| Crystal | Symmetry | Case | Method | Remark | Result |
|---|---|---|---|---|---|
| cubic indium phosphide | F$\bar{4}$3m | point defect In$_{\mathrm{i}}$ | ML-HSE06 | further charges may be stable | transition level above valence band (+1/0) 1.42 eV |
| Mn3Ni8 | Cmcm | (190) surface | ML-RPBE | - | adsorption energy of H by RPBE -0.53 eV |